# Neural-network predictions (not calculations)

Crystal; Space group; Case; Functional; Remark; Result
junction between In0.25Ga0.75As0.3125P0.6875 and GaAsP (50% P) grown on AlP(001); -; -; ML-HSE06+SOC; this method failed a lab check; valence-band edge of In0.25Ga0.75As0.3125P0.6875 above that of GaAs0.5P0.5 -0.01 eV
AlNi5P2PdAu2; R3m; -; ML-r²SCAN; -; formation energy per atom -0.38 eV/atom
Ca4SiN4; P-1; vacancy on the calcium sublattice; ML-HSE; further charges may be stable; E(0/1-) - E_VBM 0.65 eV
film of cubic GaP(111)A on rhombohedral CrCl3(0001); -; -; ML-r2SCAN+rVV10 with HSE06 band edges; -; valence-band edge of GaP above that of CrCl3 2.92 eV
Ba2MgGa4Ge3; P-4m2; -; ML-r²SCAN; -; ωp 4.37 eV
NdPu3ScNb4C5; P-42_1m; -; ML-r²SCAN; -; shear modulus 69 GPa
Al2NiOsO6; P21/c; (010) surface; ML-r²SCAN; -; surface energy 1.62 J/m²
amorphous Sr72Zr23Hf5 oxide; -; -; ML-r2SCAN+rVV10; a learned potential made the glass; formation energy relative to the pure elements -3.28 eV/atom
amorphous La61S39 oxynitride with 20% N; -; -; an ML model of a learned potential; -; density 5.28 g/cm^3
Sc5Si4; P2_1/m; (301) surface plane; ML-r²SCAN; -; work function Φ 3.60 eV
Nb3Ru on amorphous HfO2; -; -; ML-r²SCAN; "a learned potential made the glass; this method failed a lab check"; WF_eff 3.79 eV
tetragonal Pb2ZrTiO6(110) [perovskite (100)] contacted by orthorhombic CaTi2O4(001); -; -; ML-r2SCAN+rVV10 with HSE06 band edges; this method failed a lab check; n-type Schottky barrier height 0.23 eV
Cmcm CrB(021) on I-42d CuAlS2(101); -; -; ML-r2SCAN+rVV10 with HSE06 band edges; this method failed a lab check; n-type Schottky barrier height 1.68 eV
stack with a mixed oxide of niobium (75%) and sodium (25%) between amorphous SiO2 and amorphous HfO2; -; -; ML-r²SCAN; "a learned potential made the glass; this method failed a lab check; the HfO2 is largely crystalline"; ΔVT -0.650 V
Cd4OS3; Pmn2_1; hydrogen in an interstitial position; ML-r2SCAN with HSE06 band edges; further charges may be stable; E(1+/0) - E_VBM 1.75 eV
Zr7N; R-3; (22-49) surface plane; ML-r²SCAN; -; work function Φ 3.54 eV
Fm-3m Pt(100) on P42/mnm SnO2(100); -; -; ML-r2SCAN+rVV10; this method failed a lab check; interfacial work of separation 1.60 J/m²
Ba3Au2; C2/m; (10-1) surface; ML-GGA-PBEsol; -; surface energy 0.39 J/m²
Sr2Ba2As2O; I4/mmm; (110) surface plane; ML-r2SCAN+rVV10; -; surface energy 0.68 J/m²
ZrSi2/Ge(111) metal-semiconductor junction; -; -; ML-r2SCAN with HSE06 band edges; this method failed a lab check; n-type Schottky barrier height 0.49 eV
Be3CdIn4Ag4Te12; Cm; Ag on Cd's site; ML-r2SCAN+rVV10 with HSE06 band edges; further charges may be stable; E(0/1-) - E_VBM 0.04 eV
Li2GeS3; Cc; (001) surface; ML-r2SCAN+rVV10; -; VBM depth below vacuum 5.93 eV
Na4TiMn4Co3O16; P-1; (11-1) surface plane, from the bulk band edges; ML-r²SCAN; -; VBM depth below vacuum 5.18 eV
Na2CuPS4; I-4; interstitial Cu, in the growth that favours it most; ML-r2SCAN with HSE06 band edges; further charges may be stable; midgap formation energy 1.55 eV